Estimates, from a fitted model

Columns: ML-estimated elastic constant C11 [GPa]; ML-estimated enthalpy of formation [eV/atom]; ML-estimated Young modulus [GPa]
ordered ClCs<sub>0.5</sub>K<sub>0.5</sub>: 37.9 -2.28 22
NbPtMo: 425 -0.38 260
MgSe2O5: 111 -1.51 80
Cu<sub>2</sub>MnGa: 123 -0.12 110
Pd<sub>3.04</sub>Al<sub>0.176</sub>C<sub>0.704</sub>Ta<sub>0.08</sub>: 239 -0.16 140
NiPd<sub>4</sub>: 233 -0.03 160
CeAlCo: 116 -0.49 90
Fe0.1Ti0.9B2: 624 -0.98 535
Si0.97O0.03Rh3 (Pm-3m): 340 -0.54 250
Ga<sub>0.8</sub>Ce<sub>0.2</sub>F<sub>3</sub> (Pm-3m, cubic): 153 -3.27 100
SrMg<sub>3</sub>Ge<sub>2</sub>: 111 -0.50 90
Pb<sub>3</sub>MgTa<sub>2</sub>O<sub>9</sub>: 165 -2.37 150
NiGeBiSF<sub>7</sub>: 80 -2.14 56
CaTl<sub>12</sub>Ru<sub>4</sub>: 107 0.02 74
Nb3Ru: 366 -0.23 240
Li<sub>3.6</sub>Na<sub>2.4</sub>FeCl<sub>8</sub>: 40.9 -1.90 31
Cu<sub>2.9492</sub>Al<sub>0.727</sub>Ga<sub>0.1818</sub>Be<sub>0.142</sub>: 169 -0.15 140
Rb1.9K0.1Se: 26.7 -1.29 18
Zn<sub>0.74</sub>Fe<sub>0.18</sub>Mg<sub>0.08</sub>Al<sub>1.8</sub>V<sub>0.2</sub>O<sub>4</sub>: 278 -2.98 250
MnN<sub>0.95</sub>O<sub>0.05</sub>: 310 -0.47 260
Ru0.85Br0.15S1.92: 294 -0.63 220
TbB<sub>2</sub>RuRh<sub>2</sub>: 380 -0.66 280
NdVMoO<sub>6</sub>: 190 -2.74 130
ReAu<sub>2</sub> (P6<sub>3</sub>/mmc, hexagonal): 324 0.22 200